Task: estimate the ML-r²SCAN result for AgZn5 [Cmmm].
Answer: maximum plasma frequency 9.6 eV

Q: What does ML-r²SCAN give for orthorhombic SSb2Ti5 [Pbam, No. 55]?
A: The lowest bare plasma energy over all polarisations is 1.8 eV.

Q: What does ML-r2SCAN shifted to the HSE06 gap give for rhombohedral Al7CuH5LiO14 [R3m, No. 160]?
A: The birefringence at 589 nm is 0.019.

Task: estimate the ML-r2SCAN+U result for orthorhombic Fe12Ir8O30Sr5 [Cmcm, No. 63].
Answer: largest frequency gap in the phonon band structure 12 cm^-1